Estimates for ideal, clean interfaces

ML-estimated r2SCAN+rVV10 predicts that hexagonal LiO(101̄0) on cubic Rb₂O(110) has a work of separation of 0.94 J/m². ML-estimated r2SCAN+rVV10 predicts that Pm-3m AuZn(100) on F-43m BP(100) (remark: this method failed a lab check: work of separation) has a work of separation of 2.2 J/m². ML-estimated r2SCAN+rVV10 gives CuAu-I-type MnPt(110) on half-Heusler HoNiSb(110) (remark: this method failed a lab check: work of separation) a work of separation of 2.7 J/m². ML-estimated r2SCAN+rVV10 predicts that cubic NbC(100) on cubic LaTe(100) has a work of separation of 1.4 J/m². ML-estimated r2SCAN+rVV10 gives cubic LaPd₃(110) on cuprite Cu₂O(110) (remark: this method failed a lab check: work of separation) a work of separation of 2.89 J/m². ML-estimated r2SCAN+rVV10 gives Mg(0001)/NbN(110) (remark: this method has passed no lab check, and failed one on pairs that react) a work of separation of 2.28 J/m². ML-estimated r2SCAN+rVV10 gives Fd-3m YPt2(110) on P21/c MoO2(10-1) a work of separation of 2.79 J/m². ML-estimated r2SCAN+rVV10 gives Fd-3m ZnFe2O4(110) on C2/m BaBiO3(10-1) a work of separation of 1.65 J/m². ML-estimated r2SCAN+rVV10 gives I4/mmm Rb2HgO2(001) on Cc Cu2GeS3(010) a work of separation of 0.26 J/m². ML-estimated r2SCAN+rVV10 gives cubic ScAs(100) on orthorhombic Sr₂Sn(001) (remark: this method failed a lab check: work of separation) a work of separation of 0.83 J/m². ML-estimated r2SCAN+rVV10 predicts that orthorhombic ScGe(111) on hexagonal TiSe(101̄0) has a work of separation of 1.06 J/m². ML-estimated r2SCAN+rVV10 predicts that P63/mcm Y5Si3(0001) on P63/mmc Al5C3N(0001) (remark: this method failed a lab check: work of separation) has a work of separation of 1.36 J/m². ML-estimated r2SCAN+rVV10 predicts that trigonal Si₃N₄(101̄0) on marcasite-type OsSb₂(110) has a work of separation of 1.23 J/m². ML-estimated r2SCAN+rVV10 predicts that trigonal Ti₂O(0001) on orthorhombic Nb₂C(201) has a work of separation of 4.63 J/m². ML-estimated r2SCAN+rVV10 gives Al(111)/MoSi-terminated Mo₃Si(001) (remark: this method has passed no lab check, and failed one on pairs that react) a work of separation of 3.16 J/m². ML-estimated r2SCAN+rVV10 gives tetragonal Cu₂CdSnS₄(103) on tetragonal BaO₂(110) a work of separation of 0.71 J/m². ML-estimated r2SCAN+rVV10 predicts that Pt₃Sn(111)/OsO₂(101) (remark: this method has passed no lab check, and failed one on pairs that react) has a work of separation of 1.93 J/m². ML-estimated r2SCAN+rVV10 predicts that face-centered cubic Rh(110) on SiO₂(110) (I4̄2d) (remark: this method failed a lab check: work of separation) has a work of separation of 1.97 J/m². ML-estimated r2SCAN+rVV10 gives MgCu2-type HfMo₂(110) on bixbyite Dy₂O₃(110) (remark: this method failed a lab check: work of separation) a work of separation of 2.46 J/m². ML-estimated r2SCAN+rVV10 predicts that P-3m1 Hf2N2S(01-11) on Cmcm InPO4(010) has a work of separation of 1.12 J/m². ML-estimated r2SCAN+rVV10 predicts that monoclinic NbSb₂(101̄) on rhombohedral YOF(0001) (remark: this method failed a lab check: work of separation) has a work of separation of 0.25 J/m². ML-estimated r2SCAN+rVV10 predicts that Fm-3m BaO(100) on I-42d AgAlSe2(101) has a work of separation of 0.61 J/m². ML-estimated r2SCAN+rVV10 gives CoAl(110)/Ta-terminated Ta₂N(0001) (remark: this method has passed no lab check, and failed one on pairs that react) a work of separation of 5.04 J/m². ML-estimated r2SCAN+rVV10 predicts that rhombohedral NaHoS₂(101̄4) on tetragonal LiOH(001) has a work of separation of 0.45 J/m². ML-estimated r2SCAN+rVV10 gives hexagonal PtSn(101̄1) on tetragonal TaP(001) a work of separation of 3.89 J/m². ML-estimated r2SCAN+rVV10 gives L12 PaIr₃(110) on tetragonal PbTiO₃(100) (remark: this method failed a lab check: work of separation) a work of separation of 2.24 J/m². ML-estimated r2SCAN+rVV10 gives trigonal Ta₂C(011̄1) on cubic CsAu(110) (remark: this method failed a lab check: work of separation) a work of separation of 1.31 J/m². ML-estimated r2SCAN+rVV10 predicts that orthorhombic PdGe(111) on hexagonal AuSn(101̄0) has a work of separation of 1.82 J/m². ML-estimated r2SCAN+rVV10 gives full-Heusler Co₂FeAl(110) on cubic Cs₂PtCl₆(110) (remark: this method failed a lab check: work of separation) a work of separation of 0.74 J/m². ML-estimated r2SCAN+rVV10 gives rhombohedral PtTe(0001) on cubic Na₂Se(110) (remark: this method failed a lab check: work of separation) a work of separation of 0.39 J/m². ML-estimated r2SCAN+rVV10 predicts that cubic ZrC(100) on body-centered cubic Ta(111) has a work of separation of 3.52 J/m². ML-estimated r2SCAN+rVV10 predicts that Cu3Au-type VIr₃(110) on face-centered cubic Al(111) has a work of separation of 4.94 J/m².